Formula & Space group & Case & Theory & Result \\
\hline
NbPt$_{2}$V & Cmmm & (001)-oriented surface & ML-RPBE & RPBE adsorption energy of O -1.14 eV \\
AlMn$_{4}$P$_{4}$Pd$_{3}$ & Pm & (100)-oriented surface & ML-RPBE & RPBE adsorption energy of N 0.01 eV \\
CrRuTa$_{2}$ & P1 & (10$\bar{1}$)-oriented surface & ML-RPBE & *OOH adsorption energy ΔE from RPBE 1.81 eV \\
Hf$_{4}$InSb$_{16}$Ti$_{28}$Zn$_{7}$ & I4/mmm & (001)-oriented surface & an ML model of the study of adsorption in HSE06+D4 (starting from r2SCAN's structures) & adsorption energy of hydrogen from HSE06 with the D4 dispersion correction -0.45 eV \\